Estimates for ideal, clean interfaces

## I41/amd ScVO4(101) on Cmcm La3TaO7(001)
surrogate r²SCAN+rVV10 results
work of separation: 1.7 J/m²

## P63mc CdS(11-20) on P41212 SiO2(001)
surrogate r²SCAN+rVV10 results
work of separation: 1.5 J/m²

## cubic YPt3 (100)/trigonal CaCd2Sb2 (0001) interface
surrogate r²SCAN+rVV10 results
remark: this method failed a lab check: work of separation
work of separation: 2.3 J/m²

## cubic SrHg (110)/β-W (110) interface
surrogate r²SCAN+rVV10 results
work of separation: 2.2 J/m²

## hexagonal Co (0001)/hexagonal PbI2 (0001) interface
surrogate r²SCAN+rVV10 results
remark: this method failed a lab check: work of separation
work of separation: 0.6 J/m²

## Fm-3m Ag(111) on I-42d AgGaTe2(110)
surrogate r²SCAN+rVV10 results
remark: this method failed a lab check: work of separation
work of separation: 1 J/m²

## La (001) coating on ZrO2 (101) (tetragonal zirconia structure)
surrogate r²SCAN+rVV10 results
remark: this method failed a lab check: a work of adhesion's change between two substrates
work of separation: 1.4 J/m²

## bcc Cs (110)/tetragonal MoSi2 (001) interface
surrogate r²SCAN+rVV10 results
work of separation: 1 J/m²

## cubic Ni3Ge (111)/trigonal La2O3 (0001) interface
surrogate r²SCAN+rVV10 results
remark: this method failed a lab check: work of separation
work of separation: 1.2 J/m²

## K (110) coating on CaSnO3 (001) (orthorhombic perovskite type)
surrogate r²SCAN+rVV10 results
remark: this method failed a lab check: a work of adhesion's change between two substrates
work of separation: 1.1 J/m²

## cubic RbGeI3 (100)/cubic MgAl2O4 (100) interface
surrogate r²SCAN+rVV10 results
work of separation: 0.7 J/m²

## I4/mcm Ta2Ni(110) on P63mc CdS(0001)A
surrogate r²SCAN+rVV10 results
remark: this method failed a lab check: work of separation
work of separation: 2.9 J/m²

## hexagonal NiAs (10-10)/orthorhombic HfSi (210) interface
surrogate r²SCAN+rVV10 results
work of separation: 1.9 J/m²

## P6322 Ni3N(0001) on P63/mmc TlInS2(0001)
surrogate r²SCAN+rVV10 results
remark: this method failed a lab check: work of separation
work of separation: 1 J/m²

## Ti (0001) coating on BaF2 (110) (fluorite type)
surrogate r²SCAN+rVV10 results
remark: this method failed a lab check: a work of adhesion's change between two substrates
work of separation: 0.9 J/m²

## hexagonal Ru7B3 (10-10)/orthorhombic ScGe (010) interface
surrogate r²SCAN+rVV10 results
work of separation: 3.8 J/m²